Learned estimates of DFT results (not calculations)

[ML-r2SCAN] Lu₂Hf₂O₇ (space group Fd3̄m), neutral oxygen vacancy, oxygen-rich environment: defect formation energy = 5.79 eV
[ML-r2SCAN] Ag₂CdGeSe₄ (space group I4̄2m), neutral selenium vacancy, selenium-rich environment: defect formation energy = 1.76 eV